# Predictions of a model fitted to DFT

[ML-r2SCAN+rVV10] amorphous hafnium silicon titanium oxide (Si/(Hf+Si+Ti) = 0.32, Ti/(Hf+Si+Ti) = 0.03) (remark: a learned potential made the glass): mass density = 6.86 g/cm^3
[ML-r2SCAN] triclinic As3Mg3NaP2Si2 (space group P1, No. 1): hole effective mass mp* = 0.88 mₑ
[ML-r2SCAN+rVV10] monoclinic Br5Sn2Tl (space group P21/c, No. 14): electron effective mass = 0.76 mₑ
[ML-r2SCAN] monoclinic LiOH·H2O (space group C2/m, No. 12): formation energy from the elements = -1.35 eV atom⁻¹